Task: estimate the ML-r2SCAN result for amorphous Fe₀.₆₂Co₀.₁₉Ta₀.₁B₀.₀₉ (remark: a learned potential made the glass; the modulus is about 15% above a fully relaxed glass's).
Answer: modulus of elasticity 159 GPa

Task: estimate the ML-GW (G₀W₀@HSE06) result for AlO₅W₂ in Cmcm.
Answer: predicted band gap Eg 1.07 eV